Estimates from a network trained on simulations for possibly hypothetical materials (not simulated directly)

With ML-r2SCAN+rVV10 with HSE06 band edges, we obtain for the In (101)/SrO-ended cubic perovskite-type SrTiO3 (001) interface an n-SBH of 0.54 eV.
Calculations on rhombohedral Rh8 S1 Sr3 (R3m) with ML-r²SCAN yield an intraband plasma frequency of 3.74 eV.
With ML-HSE, we obtain for orthorhombic Mo1 Ni1 O4 (Imma) an ε_inf of 4.14.
With ML-r²SCAN, we obtain for orthorhombic C8 Ca7 F2 O22 (Pnnm) a hole effective mass mp* of 14.6 m0.
With ML-r²SCAN, we obtain for melt-quenched amorphous yttrium gallium oxynitride (Y0.58Ga0.42O1.128N0.248) (remark: a learned potential made the glass) a predicted E_gap (incl. tail states) of 3.02 eV.
Calculations on the tellurium self-interstitial in tetragonal S1 Te1 Zn2 (P-4m2) with ML-HSE (remark: further charges may be stable) yield a (0/+) defect level above the top of the valence band of 0.33 eV.
Calculations on the a-Tb2O3–Ge7Sn interface with ML-r2SCAN with hybrid band edges (remark: a learned potential made the glass; this method failed a lab check; 4f levels left out) yield a ΔEc (barrier for electrons) of 2.77 eV.
With ML-r2SCAN with HSE06 band edges, we obtain for the Ge (111)/YZn interface (remark: this method failed a lab check) an n-SBH of 0.38 eV.
With ML-r²SCAN, we obtain for CuAu on amorphous Al2O3 (remark: a learned potential made the glass) an unrelaxed W_sep of 0.75 J/m².
Calculations on amorphous Ga68Zn22In10 oxide with ML-r2SCAN+rVV10 (remark: a learned potential made the glass) yield an energy of formation of -1.90 eV per atom.
With ML-r²SCAN, we obtain for a (110) slab of cubic Ge2 Ni3 P6 Si3 (I-43m) a specific surface energy of 1.06 J/m².
Calculations on orthorhombic InS (101) covered by face-centered cubic Ag (100) with ML-r2SCAN+rVV10 with HSE06 band edges (remark: this method failed a lab check) yield an n-SBH of 0.59 eV.
Calculations on melt-quenched amorphous CH (atomic ratio C:H = 93:7, 2.588 g/cc) with ML-r2SCAN+rVV10 (remark: a learned potential made the glass) yield an energy of formation of 0.56 eV per atom.
Calculations on melt-quenched amorphous Hf0.45Al0.31La0.15Zr0.09O1.77 with ML-r2SCAN+rVV10 (remark: a learned potential made the glass) yield a mass density of 6.97 g/cm^3.
With ML-r2SCAN+rVV10, we obtain for the cubic NiAl (110)/tetragonal Ba2ZrO4 (110) interface (remark: this method failed a lab check) an interfacial work of separation of 1.32 J/m².
Calculations on a cobalt-on-zinc substitution in trigonal O2 S1 Se1 Sr2 Zn2 (P3m1) with ML-HSE (remark: further charges may be stable) yield a (0/+) defect level above the top of the valence band of 0.31 eV.
Calculations on tetragonal In3 Rh4 Ru28 Sb21 Zn8 (P4/mbm) with ML-r2SCAN+rVV10 yield a K0 of 184 GPa.
With ML-r²SCAN, we obtain for monoclinic Au4 Pt10 W1 (C2/m) a modulus of rigidity (G) of 56 GPa.
Calculations on a (130) slab of orthorhombic Hf1 N4 Th1 Zr1 (Cmc2_1) with ML-r²SCAN yield a specific surface energy of 1.43 J/m².
With ML-r²SCAN, we obtain for monoclinic C2 Co1 N2 S2 (C2/m) (remark: without LO-TO splitting) a highest optical phonon frequency at Γ of 2189 cm^-1.
With ML-r2SCAN with HSE06's shift, we obtain for melt-quenched amorphous silicon gallium oxynitride (Si0.64Ga0.36O0.528N0.861) (remark: a learned potential made the glass; this method failed a lab check) a predicted E_Tauc of 4.06 eV.
With ML-HSE, we obtain for rhombohedral H1 Ni2 O5 P1 (R-3) a predicted band gap Eg of 5.13 eV.
With ML-r2SCAN+U, we obtain for Ba3CoAs2O9 (P63/mmc) a heat of formation of -2.34 eV per atom.
With ML-r²SCAN, we obtain for monoclinic Cu1 F1 O4 Zn1 (C2/m) an electron band mass of 3.4 m0.
With ML-HSE06+SOC, we obtain for the interface of AlAsP (P fraction 0.6875) with InAlAs (In fraction 0.6875), pseudomorphic on GaAs(001) (remark: this method failed a lab check) an electron barrier from AlAs0.3125P0.6875 into In0.6875Al0.3125As of 0.04 eV.
With ML-GGA-PBEsol, we obtain for the (120) surface of Ca11Mg3Cu13Rh2 (Amm2) a vacuum work function of 3.01 eV.
With ML-r2SCAN with HSE06 band edges, we obtain for a nickel-on-lithium substitution in orthorhombic F8 Li1 Na1 Y2 (Cmcm) (remark: further charges may be stable) a (−/0) defect level above the top of the valence band of 7.79 eV.
Calculations on monolayer Bi2Te3 on IrO2(110) with ML-r2SCAN+rVV10 with HSE06 band edges (remark: this method failed a lab check) yield an n-SBH of -0.32 eV.
Calculations on a (101) slab of tetragonal Al1 Ga1 Sb4 Sc2 (I-4) with ML-r²SCAN yield a specific surface energy of 0.56 J/m².
Calculations on a dilute Ag solute in Bi (R-3m) with ML-r2SCAN+rVV10 yield a ΔH_sol (elemental solute reference) of 1.09 eV.
With ML-r2SCAN with HSE06's shift, we obtain for melt-quenched amorphous Ti0.7Si0.16Mg0.14O1.86 (remark: a learned potential made the glass; this method failed a lab check) a predicted E_Tauc of 4.17 eV.
With ML-r2SCAN+rVV10 with HSE06 band edges, we obtain for P6/mmm VB2(10-12) on C2/c Ta2O5(100) (remark: this method failed a lab check) an n-SBH of 0.76 eV.